Output of a DFT surrogate (not first-principles results).

MgBeSiO4 (Cmcm) | ML-r2SCAN+U and HSE06 | refractive index (RI) 1.663
Ba6InCr(BO3)6 (R-3) | ML-HSE | refractive index (RI) 1.79
Ba2InAsO6 (R3) | ML-r²SCAN | refractive index (RI) 2.09
BaAlTaO5 (C2/c) | ML-HSE | refractive index (RI) 1.90
cobalt(II) bromide (CoBr2) (Pm-3m) | ML-r2SCAN+U+rVV10 and HSE06 | refractive index (RI) 2.01
Zn(PF6)2 (P-1) | ML-HSE | refractive index (RI) 1.395
Sr2(Ge2Te5)(GeTe3) (C2/c) | ML-r²SCAN | refractive index (RI) 3.03
Rb2Sn3OF12 (R-3m) | ML-HSE | refractive index (RI) 1.440
CdAlNpO6 (P-31c) | ML-r²SCAN | refractive index (RI) 2.26
Mg2AlSbO6 (C2221) | ML-r²SCAN | refractive index (RI) 1.82
PdGeSe3 (P-43m) | ML-HSE | refractive index (RI) 3.00
BaSrSmSbO6 (F-43m) | ML-HSE | refractive index (RI) 1.92
ZrV2O7 (Pa-3) | ML-r2SCAN+U, of the electrons alone, at long wavelengths | refractive index (RI) 1.96
LiSm2PuO6 (P2_1/c) | ML-HSE | refractive index (RI) 2.07
Si2(CN2)N2 (P-3m1) | ML-r2SCAN, of the electrons alone, at long wavelengths | refractive index (RI) 1.80
GdInWO6 (Pna2_1) | ML-HSE | refractive index (RI) 2.10
RaSb2O6 (P-31m) | ML-HSE | refractive index (RI) 1.78
TiSb2O7 (Pa-3) | ML-r2SCAN+U, of the electrons alone, at long wavelengths | refractive index (RI) 2.10
BaCa2In6O12 (Fmmm) | ML-r2SCAN, of the electrons alone, at long wavelengths | refractive index (RI) 2.03
Y3Ge2Te4As3F48 (P-1) | ML-HSE | refractive index (RI) 1.466
K2Hf(NH2)6 (R-3c) | ML-HSE | refractive index (RI) 1.69
sodium tetrathiotantalate (Na3TaS4) (Fdd2) | ML-r2SCAN and r2SCAN+rVV10 | refractive index (RI) 1.98
titanium pyroarsenate (TiAs2O7) (Cmmm) | ML-r2SCAN+U, of the electrons alone, at long wavelengths | refractive index (RI) 2.07
Ca2V2O7 (C2/c) | ML-r²SCAN | refractive index (RI) 1.85